Estimates for ideal, clean interfaces

* film of ThP(100) on Sr₂Nb₂O₇(010): surrogate r2SCAN+rVV10 (remark: this method failed a lab check: work of separation) work of separation 1.17 J/m²
* film of V(110) on CaMg₂Bi₂(101̄1): surrogate r2SCAN+rVV10 (remark: this method failed a lab check: work of separation) work of separation 1.65 J/m²
* P63/mmc Zn(0001) on Cmcm YGe3(010): surrogate r2SCAN+rVV10 work of separation 1.93 J/m²
* film of Co₂MnGe(100) on LaRh(111): surrogate r2SCAN+rVV10 work of separation 3.22 J/m²
* film of SrNb₂O₆(010) on BaF₂(110): surrogate r2SCAN+rVV10 work of separation 0.67 J/m²
* interface between Pt(111) and CaO(001): surrogate r2SCAN+rVV10 (remark: this method failed a lab check: a work of adhesion's change between two substrates) work of separation 1.18 J/m²
* film of V₃B₄(001) on RuSe₂(100): surrogate r2SCAN+rVV10 (remark: this method failed a lab check: work of separation) work of separation 2.86 J/m²
* film of NdPt₂(110) on rock-salt NbN(100): surrogate r2SCAN+rVV10 work of separation 2.17 J/m²
* Pnma PtSi(100) on Fd-3m LaMg2(100): surrogate r2SCAN+rVV10 work of separation 3.05 J/m²
* film of AlP(111)A on CaWO₄(112): surrogate r2SCAN+rVV10 work of separation 0.86 J/m²
* film of Cu₂HgSiSe₄(010) on Bi₂O₂Se(101): surrogate r2SCAN+rVV10 work of separation 0.4 J/m²
* film of YGa₂(101̄1) on RbHoO₂(101̄1): surrogate r2SCAN+rVV10 (remark: this method failed a lab check: work of separation) work of separation 0.87 J/m²
* film of Cr₃C(010) on monoclinic HfO₂(101̄): surrogate r2SCAN+rVV10 (remark: this method failed a lab check: work of separation) work of separation 2.7 J/m²
* film of V₂AlC(0001) on Be(0001): surrogate r2SCAN+rVV10 work of separation 4.47 J/m²
* film of ZnSnF₆(011̄2) on CaCO₃(101̄4): surrogate r2SCAN+rVV10 work of separation 0.69 J/m²
* film of Zr₃O(0001) on hexagonal La(0001): surrogate r2SCAN+rVV10 work of separation 2.49 J/m²
* film of CoPt(001) on LiF(100): surrogate r2SCAN+rVV10 (remark: this method failed a lab check: work of separation) work of separation 0.88 J/m²
* Fm-3m PtIn2(111) on Im-3m W(110): surrogate r2SCAN+rVV10 work of separation 2.79 J/m²
* film of Zn(0001) on Pd₇Se₂(001): surrogate r2SCAN+rVV10 work of separation 2.45 J/m²
* film of YTaO₄(010) on BaSi₂O₅(100): surrogate r2SCAN+rVV10 work of separation 0.34 J/m²
* Fm-3m YB12(110) on P21/m HfSe3(001): surrogate r2SCAN+rVV10 (remark: this method failed a lab check: work of separation) work of separation 1.32 J/m²
* interface between Pb(111) and YTaO₄(1̄11): surrogate r2SCAN+rVV10 (remark: this method failed a lab check: a work of adhesion's change between two substrates) work of separation 0.39 J/m²
* film of IrO₂(110) on BaMoO₃(100): surrogate r2SCAN+rVV10 work of separation 2.72 J/m²
* film of NbAs(001) on Sr₂Ru₃O₁₀(101̄): surrogate r2SCAN+rVV10 work of separation 4.6 J/m²
* interface between Ca(001) and IrSi(011): surrogate r2SCAN+rVV10 (remark: this method has passed no lab check, and failed one on pairs that react) work of separation 2.56 J/m²
* film of LaRh(111) on tetragonal GeO₂(110): surrogate r2SCAN+rVV10 (remark: this method failed a lab check: work of separation) work of separation 2.24 J/m²
* P63/mmc Ta2AlC(0001) on P-3m1 CaZn2As2(0001): surrogate r2SCAN+rVV10 (remark: this method failed a lab check: work of separation) work of separation 2.72 J/m²
* film of PtCoO₂(0001) on ZrS(001): surrogate r2SCAN+rVV10 work of separation 3.35 J/m²
* film of Ta₂AlC(0001) on NaErS₂(0001): surrogate r2SCAN+rVV10 (remark: this method failed a lab check: work of separation) work of separation 0.67 J/m²
* Cmc21 Gd3GaO6(110) on P21 Te2O5(001): surrogate r2SCAN+rVV10 work of separation 1.73 J/m²
* Pm-3m Cu3Au(111) on P-3m1 Ta2C(0001): surrogate r2SCAN+rVV10 work of separation 4.22 J/m²
* film of Na(110) on NbAs(101): surrogate r2SCAN+rVV10 work of separation 1.53 J/m²